Properties predicted by machine learning.

At the ML-r2SCAN+U level, VCa6O8 (space group Fm-3m) shows an energetic preference for ferromagnetism over the lowest-lying alternative ordering of -1 meV per magnetic atom.
At the ML-HSE06 with spin–orbit coupling level, In0.1875Al0.125Ga0.6875As0.625P0.375/Al0.9375Ga0.0625As0.8125P0.1875 on GaAs(001) shows a predicted bandgap of Al0.9375Ga0.0625As0.8125P0.1875 of 1.96 eV.
According to ML-HSE06 with spin–orbit coupling, the Si0.28125Ge0.71875/Ge interface, coherently strained to (001)-oriented Si0.75Ge0.25 has a predicted bandgap of Si0.28125Ge0.71875 of 0.75 eV.
At the ML-r²SCAN level, ZnRh4Ca2Ge3 (space group P-4m2) shows an imaginary part of the interband dielectric function at 2 eV of 16.3.
According to ML-HSE, F at the O position (F_{O}) in InZn2NaO4 (space group I-42m) (remark: further charges may be stable) has a (0/+1) charge transition level below the CBM of 0.03 eV.
At the ML-r²SCAN level, ZnU5B2 (space group I4/mcm) shows a crystallographic density Dx of 14.4 g/cm^3.
According to ML-r²SCAN, the Ni7Hf3As4 (1 0 0) surface (space group C2/m) has a mean of the two principal surface stresses (tension positive) of 1.02 N/m.
According to ML-r²SCAN, Al4RuSr (space group Cm) has a dielectric loss factor ε″ at 633 nm wavelength of 14.3.
According to ML-r2SCAN with HSE06's shift, glassy In2O3–Bi2O3–MgO–ZrO2 (55.5 mol% In2O3, 12.6 mol% Bi2O3, 16.8 mol% MgO, 15.1 mol% ZrO2) (remark: a learned potential made the glass; this method failed a lab check) has an index of refraction at 633 nm of 2.154.
At the ML-HSE level, MoNa2F6 (space group P4_2/mnm) shows an optical refractive index of 1.428.
According to ML-r2SCAN with HSE06 band edges, Sc on Ca's site in CaMgSi (space group Pnma) (in the growth that favours it most) (remark: further charges may be stable) has a formation energy in the 0 charge state with the Fermi level at the valence band maximum of 0.52 eV.
At the ML-r²SCAN level, BInIrO6 (space group P-31c) shows a Young's modulus E of 217 GPa.
According to ML-r²SCAN, KBaBiWO6 (space group F-43m) (at 300 K) has a lattice thermal diffusivity αL of 0.70 mm²/s.
According to ML-r²SCAN, AlInZn2Sr (space group Imm2) has a lowest plasmon excitation energy of 11.7 eV.
According to ML-r²SCAN, Fe4YP2 (space group P4_2/mnm) has a F_vib including zero-point energy at 298 K of -1 meV atom⁻¹.
At the ML-r2SCAN+rVV10 shifted to the HSE06 gap level, CsInTe2 (space group I4/mcm) shows a predicted E_onset − Eg of 0.796 eV.